Surrogate-model predictions for materials that may not exist:

| Compound | Space group | Case | Functional | Remark | Acceptor ionization energy (0/−1) [eV] |
|---|---|---|---|---|---|
| Sm2Ti2O5S2 | I4/mmm | F on Sm's site | ML-r2SCAN with HSE06 band edges | further charges may be stable; 4f levels left out | 0.8 |
| BaSrMgBi2 | Cmc21 | Cs on Ba's site | ML-r2SCAN with HSE06 band edges | further charges may be stable | 0.0 |
| Ag₂AlScSe₄ | I4̄ | Ag vacancy | ML-HSE | further charges may be stable | 0.2 |
| trigonal Rb$_{3}$Sc(PO$_{4}$)$_{2}$ | P-3m1, #164 | oxygen vacancy (V$_{O}$) | ML-HSE | further charges may be stable | 5.9 |